Estimates for ideal, clean interfaces

Compound; Functional; Work of separation W_sep [J/m^2]
TiSi₂(021) (Cmcm) with a hexagonal Ti₅Si₃(101̄0) overlayer; surrogate r²SCAN+rVV10; 3.53